Machine-learning estimates for real and hypothetical materials (not first-principles results):

When Ca2Sc2O5 in Pnma is calculated with ML-r2SCAN, without spin-orbit coupling, over all directions, the conduction-band effective mass is 1.0 m_e.
When K2Ni2Ti2O7 in P-31m (temp. 300 K) is calculated with ML-r2SCAN+U, the lattice contribution to thermal conductivity in the isotopically pure limit is 6 W/m·K.
We ran ML-r2SCAN+rVV10 on MnGa7Se20 (10-1) in Cm and found that its γ_surf is 0.2 J/m².
When S and Se on each other's sites in La2Se2S in C2/m (charge: 0) is calculated with ML-r2SCAN meta-GGA, the swap energy ΔE_swap for two nearby atoms is 0.0 eV.
We ran ML-HSE06 hybrid DFT on MgGe4O9 in C2 and found that its high-frequency relative permittivity is 3.0.
We ran ML-r2SCAN meta-GGA on CaHf(PO4)2 in Pm (at 300 K) and found that its lattice contribution to thermal conductivity in the isotopically pure limit is 2.2 W/m·K.
When Se74Ag22Si4 glass is calculated with ML-r2SCAN+rVV10 (remark: a learned potential made the glass), the formation energy is 0.0 eV atom⁻¹.
When RbAgMoCl6 in P312 is calculated with ML-r2SCAN+U+rVV10, the conduction-band effective mass is 4 m_e.
We ran ML-r2SCAN with hybrid band edges on a-Ti0.6Sr0.4O1.6 on 4H-SiC (remark: a learned potential made the glass; this method failed a lab check) and found that its electron tunneling barrier is -0.1 eV.
When Cr5Sn in P-3m1 is calculated with ML-r2SCAN meta-GGA, the compression modulus is 91 GPa.
We ran ML-HSE06 + SOC on GaAs0.5Sb0.5/Zn0.9375Mg0.0625Se0.0625Te0.9375 on GaAs(001) (remark: this method failed a lab check) and found that its CBO (second layer relative to the first layer) is 0.4 eV.
We ran ML-r2SCAN+rVV10 on MgAu2S2 (110) in P41212 and found that its γ_surf is 0.6 J/m².